Surrogate-model predictions for known or invented materials (not simulated directly):

ML-r²SCAN, quasi-harmonic to first order run on tetragonal AlRh6Cr (P4/mmm) finished: mean linear thermal expansion at 300 K by r2SCAN = 9.2 10⁻⁶/K
ML-DFT (r2SCAN) run on monoclinic TaLuO4 (P2/c) finished: mean electron mass = 2.17 electron masses
ML-r²SCAN+rVV10 with HSE06 band edges run on R-3m Ba3V2O8(0001) on C2/c CaGa4O7(100) finished: valence offset (film less substrate) = -0.44 eV
ML-DFT (r2SCAN) run on Ba2Sr6Ag (Fm-3m) finished: energy of formation = -0.04 eV per atom
ML-hybrid DFT (HSE06) run on melt-quenched amorphous Al2O3-Ta2O5-SiO2-SrO (molar ratio 56.8:23.4:10.8:9) (remark: a learned potential made the glass) finished: estimated gap with tail states = 5.09 eV
ML-DFT (r2SCAN) run on Ca2Ta3O6 (P63/mcm), (11-23) surface finished: surface energy = 1.45 J/m²
ML-r²SCAN+rVV10 run on cubic Na2RbSbSe3 (P213), (100) surface plane finished: surface energy = 0.31 J/m²
ML-r²SCAN+rVV10 run on 1L PdSe2/NiSi2(111) interface finished: unrelaxed work of separation = 1.84 J/m²
ML-r²SCAN with HSE06's shift run on melt-quenched amorphous Te40Si35Sb25 (remark: a learned potential made the glass; this method failed a lab check) finished: estimated Tauc gap = 0.77 eV
ML-r²SCAN with HSE06 band edges run on tetragonal SnSrO3 (I4/mcm), point defect F_O (remark: further charges may be stable) finished: transition level above valence band (+1/0) = 3.47 eV
ML-r²SCAN+U run on monoclinic CrMnGdCuO6 (P21) finished: energy of formation = -2.30 eV per atom
ML-DFT (r2SCAN) run on melt-quenched amorphous Al0.76Mg0.24ON0.25 (remark: a learned potential made the glass) finished: formation energy = -2.62 eV/atom
ML-r²SCAN+U run on triclinic IrZnMo2O6 (P1) finished: estimated band gap = 0.82 eV
ML-DFT (r2SCAN) run on Ca10La21Y5 (C2/m) finished: shear modulus = 14.0 GPa
ML-r²SCAN and r²SCAN+rVV10 run on monoclinic In2CdSe4 (C2) finished: static permittivity = 10.2
ML-HSE06+SOC run on interface of In0.375Al0.25Ga0.375As with GaAs on a (001) In0.625Al0.375As substrate (remark: this method failed a lab check) finished: hole barrier from the first layer into the second = -0.26 eV
ML-r²SCAN+rVV10 with HSE06 band edges run on 1L GeSe/TiTe2 interface (remark: this method failed a lab check) finished: electron barrier = 1.62 eV
ML-DFT (r2SCAN) run on rhombohedral GaZnPt2Sc4 (R-3m), (02-21) surface plane finished: work function = 3.45 eV
ML-r²SCAN+rVV10 with HSE06 band edges run on monoclinic PdSeO3 (P21/m), point defect H_i (remark: further charges may be stable) finished: transition level above valence band (+1/0) = 1.29 eV
ML-r²SCAN+rVV10 run on orthorhombic ordered FrSr0.5Ca0.5Bi (Pmc21), (011) surface plane finished: ionization potential = 2.55 eV
ML-r²SCAN+rVV10 run on trigonal Si3N4(10-10)/hexagonal GaN(11-20) interface (remark: this method failed a lab check) finished: work of separation = 2.26 J/m²
ML-DFT (r2SCAN) run on RuTi on amorphous Al2O3 (remark: a learned potential made the glass; this method failed a lab check) finished: effective work function = 3.92 eV
ML-DFT (r2SCAN) run on Ti4ZnHgRh2 (Fm-3m) finished: plasma frequency = 2.79 eV
ML-r²SCAN+rVV10 run on molybdenum disilicide-type WSi2(001) with a Zn(0001) overlayer (remark: this method failed a lab check) finished: work of separation = 1.85 J/m²
ML-r²SCAN+rVV10 run on monoclinic SnMgK2S4 (C2/c) finished: shear modulus = 12.9 GPa
ML-DFT (r2SCAN) run on a-Co47Fe36B9Hf8 (remark: a learned potential made the glass) finished: density = 9.05 g/cm³
ML-r²SCANh run on ZnBe3WN4 (Cm) finished: static permittivity = 15.2
ML-r²SCAN with HSE06 band edges run on triclinic GaLiCs2F6 (P-1), point defect Li_i, growth conditions most conducive to defect formation (remark: further charges may be stable) finished: formation energy with Fermi level in mid gap = -0.39 eV
an ML model of the study of a defect (r²SCAN, against HSE06's band edges) run on NaSrSb (F-43m), Li on Sr's site (remark: further charges may be stable) finished: defect's formation energy in mid-gap, under the growth that favours it = 0.68 eV
ML-r²SCAN+rVV10 run on monoclinic ZrCs2Se3 (P21/m) finished: hole mass = 1.08 m_e
ML-r²SCAN+rVV10 run on melt-quenched amorphous Zn0.81In0.13Sn0.06O1.125 (remark: a learned potential made the glass) finished: Young's modulus = 97 GPa
ML-DFT (r2SCAN) run on Ga3Pt on amorphous ZrO2 (remark: a learned potential made the glass) finished: unrelaxed work of separation = 0.94 J/m²